Values estimated by a neural network.

[ML-r2SCAN with HSE06 band edges] interface between YPt3 and diamond (001) (remark: this method failed a lab check): n-SBH = 4.40 eV
[ML-r2SCAN with HSE06 band edges] interface between NiSi2 and Ge (110) (remark: this method failed a lab check): n-SBH = 0.54 eV
[ML-r2SCAN with HSE06 band edges] interface between Zr5Si3 and 3C-SiC (001) (remark: this method failed a lab check): n-SBH = 0.42 eV
[ML-r2SCAN with HSE06 band edges] interface between V and GaN (0001) (remark: this method failed a lab check): n-SBH = 0.45 eV
[ML-r2SCAN with HSE06 band edges] interface between Au3Cu and H-terminated diamond (111) (remark: this method failed a lab check): n-SBH = 4.83 eV
[ML-r2SCAN with HSE06 band edges] interface between CuSe2 and AlN (000-1) (remark: this method failed a lab check): n-SBH = 3.90 eV
[ML-r2SCAN with HSE06 band edges] Hf3Rh5 on Ge(111) (remark: this method failed a lab check): n-SBH = 0.59 eV
[ML-r2SCAN with HSE06 band edges] interface between NbCr2 and GaAs (001) (remark: this method failed a lab check): n-SBH = 0.61 eV
[ML-r2SCAN with HSE06 band edges] interface between ScPt and SiGe (110) (remark: this method failed a lab check): n-SBH = 0.57 eV
[ML-r2SCAN with HSE06 band edges] interface between VIr and CdS (10-10) (remark: this method failed a lab check): n-SBH = 0.17 eV
[ML-r2SCAN with HSE06 band edges] interface between TiZn2 and 6H-SiC (0001) (remark: this method failed a lab check): n-SBH = 0.72 eV
[ML-r2SCAN with HSE06 band edges] interface between YNi5 and Ge (001) (remark: this method failed a lab check): n-SBH = 0.41 eV
[ML-r2SCAN with HSE06 band edges] Ti2Ga on ZnO(0001) (remark: this method failed a lab check): n-SBH = -0.71 eV
[ML-r2SCAN with HSE06 band edges] interface between V3Si and N-terminated diamond (001) (remark: this method failed a lab check): n-SBH = 3.37 eV
[ML-r2SCAN with HSE06 band edges] interface between Y2In and c-BN (110) (remark: this method failed a lab check): n-SBH = 2.75 eV
[ML-r2SCAN with HSE06 band edges] PtBi on AlAs(001) (remark: this method failed a lab check): n-SBH = 0.99 eV